# Surrogate-model predictions for real and hypothetical materials (not simulated directly)

ML-r2SCAN+rVV10 gives CsFeSe₂ (P2₁/m, monoclinic) a ΔEf of -0.9 eV per atom.
ML-r2SCAN meta-GGA predicts that the Ga₃Hf/a-SiO₂ interface (remark: a learned potential made the glass; this method failed a lab check) has an EWF of 4.3 eV.
ML-r2SCAN+rVV10 gives glassy Al₀.₄₉Mg₀.₂₁Hf₀.₁₉Y₀.₁₁Ox (remark: a learned potential made the glass) a dens. of 4.9 g/cm³.
ML-r2SCAN+rVV10 gives CsAuI₂Cl₂ (Pnnm, orthorhombic) a conduction-band effective mass of 1.1 m_e.
ML-r2SCAN+rVV10 predicts that YAlGeS (P3m1, trigonal) has a bulk modulus B of 74 GPa.
ML-r2SCAN meta-GGA predicts that MgCu₂O₃ (Cmmm, orthorhombic) has a hole effective mass mp* of 1.4 m_e.
ML-r2SCAN meta-GGA gives the (221) surface of SrY2Si4O12 (P4/nbm) a surface energy σ of 1.4 J/m².
ML-r2SCAN meta-GGA predicts that PdSb₂ in contact with InP (110) has an interfacial energy γ of 0.8 J/m².